Au5Sn on ZnO(0001)
functional: ML-r²SCAN
areal energy density of the interface: 0.51 J/m2

RuO2 on Si(111), with segregated Ga
functional: ML-r2SCAN with HSE06 band edges
remark: this method failed a lab check
Schottky barrier height for electrons: 0.50 eV

rhombohedral KGa₂As₂ in R3̄m
functional: ML-r²SCAN
bulk modulus B_0: 41.5 GPa

amorphous ZrO₂–crystalline Ta₃Al interface
functional: ML-r²SCAN
remark: a learned potential made the glass; this method failed a lab check
effective work function: 3.70 eV

tetragonal YSi₂ in I4₁/amd, (112)-oriented surface
functional: ML-r²SCAN
surface formation energy: 0.63 J/m2

rhombohedral BiInSe₃ in R3m, Zn on the In site (Zn_In), at the chemical potential limit most favorable to the defect
functional: ML-r2SCAN+rVV10 with HSE06 band edges
remark: further charges may be stable
defect formation energy at mid-gap: 0.48 eV

ZrAg on an O-terminated diamond (110) substrate
functional: ML-r²SCAN
areal energy density of the interface: -4.01 J/m2

monoclinic Ge₈SiO₁₂ in P2₁/m
functional: ML-r2SCAN+U
effective hole mass: 2.35 mₑ

InTiNbO6 in P-31c
functional: ML-HSE
estimated bandgap energy: 4.16 eV

BeZn7S8 in Pmn21
functional: ML-r2SCAN+rVV10
effective hole mass: 1.00 mₑ

Y3BBi in Pm-3m
functional: ML-GGA-PBEsol
intrinsic resistivity at 300 K: 59 μΩ cm

triclinic MgZrV₂O₆ in P1
functional: ML-r2SCAN+U
bulk modulus B_0: 186 GPa

HfAl₃ on a Ga₂AsSb (001) substrate
functional: ML-r2SCAN with HSE06 band edges
remark: this method failed a lab check
Schottky barrier height for electrons: 0.02 eV

trigonal Sr₃Al₃Ge₂SbO₁₄ in P321, Cl on the O site (Cl_O)
functional: ML-HSE
remark: further charges may be stable
(0/+) defect level above the top of the valence band: 4.39 eV

57ZrO₂-38SiO₂-5TiO₂ glass (mol%)
functional: ML-r2SCAN with HSE06's shift
remark: a learned potential made the glass; this method failed a lab check
estimated optical gap E_opt from Tauc extrapolation: 4.94 eV

amorphous Y62Ca38 oxide
functional: ML-r2SCAN+rVV10
remark: a learned potential made the glass
E: 92 GPa

AgGe2BiSeO3 in C2221
functional: ML-G0W0 with spin-orbit coupling
estimated bandgap energy: 1.55 eV

PbZrO₃ (001) [Pbam] deposited on RbF (100) [Fm3̄m]
functional: ML-r2SCAN+rVV10
remark: this method failed a lab check
interface separation energy: 1.49 J/m2

trigonal GdTl₄B₃S₈ in P3̄1m
functional: ML-r2SCAN+rVV10
bulk modulus B_0: 29.7 GPa

orthorhombic RuP₂ in Pnnm, C on the P site (C_P), at the chemical potential limit most favorable to the defect
functional: ML-r2SCAN with HSE06 band edges
remark: further charges may be stable
defect formation energy at mid-gap: 3.05 eV

monoclinic SrSnAs₂ in C2/c, neutral Sn monovacancy (V_Sn), under tin-rich conditions
functional: ML-r2SCAN+rVV10
formation enthalpy: 1.98 eV

amorphous Ge47Ga6Te47
functional: ML-HSE
remark: a learned potential made the glass
estimated band gap excluding tail states: 1.30 eV

Ca3In2Sn3O12 in Ia-3d
functional: ML-r²SCAN
static dielectric constant ε_0: 12.0

a-SiO₂/a-HfO₂ (oxide layer: 50% Y + 50% Gd)
functional: ML-r²SCAN
remark: a learned potential made the glass; this method failed a lab check; the HfO2 is largely crystalline
threshold-voltage change (ΔV_TH): -0.427 V